Machine-learning estimates, not calculations

wurtzite GaN, 1NN complex of substitutional C on the Ga site with Y at a site normally held by Ga | ML-HSE06 | binding energy (attraction positive) for C_Ga(+2) + Y_Ga(0) → C_Ga–Y_Ga(+2): 0.79 eV